Learned estimates of DFT results for known or invented materials

| Formula | Symmetry | Case | Theory | Result |
|---|---|---|---|---|
| glassy Si0.86Ta0.08Ti0.06O1.749N0.194 | - | - | an ML model of a learned potential | density (d) 2.74 g/cm3 |
| CaFe3C | Pm-3m | neutral C vacancy, C-rich | ML-r2SCAN meta-GGA | defect formation enthalpy ΔHf 0.74 eV |